Surrogate-model predictions

{"compound": "tetragonal pentamolybdenum trisilicide (110)/orthorhombic LiC(011) interface", "method": "surrogate r²SCAN+rVV10", "remark": "this method failed a lab check: work of separation", "work of separation [J m-2]": 1.8}
{"compound": "cubic scandium nitride (100)/β-BeO2H2(001) interface", "method": "surrogate r²SCAN+rVV10", "work of separation [J m-2]": 0.8}
{"compound": "cubic Cu3Au(111)/trigonal MgBe2N2(0001) interface", "method": "surrogate r²SCAN+rVV10", "remark": "this method failed a lab check: work of separation", "work of separation [J m-2]": 1}
{"compound": "orthorhombic calcium titanate (100)/trigonal silica(10-11) interface", "method": "surrogate r²SCAN+rVV10", "work of separation [J m-2]": 2}
{"compound": "hexagonal Mn5Ge3(10-10)/cubic Nb3Pt(110) interface", "method": "surrogate r²SCAN+rVV10", "work of separation [J m-2]": 4.1}
{"compound": "silver(111) deposited on wurtzite-type zinc oxide (11−20)", "method": "surrogate r²SCAN+rVV10", "remark": "this method failed a lab check: a work of adhesion's change between two substrates", "work of separation [J m-2]": 1}
{"compound": "cubic SrHg(100)/hexagonal molybdenum diselenide (0001) interface", "method": "surrogate r²SCAN+rVV10", "remark": "this method failed a lab check: work of separation", "work of separation [J m-2]": 1.2}
{"compound": "cubic LaNi2(111)/cubic carbon(110) interface", "method": "surrogate r²SCAN+rVV10", "remark": "this method failed a lab check: work of separation", "work of separation [J m-2]": 3.5}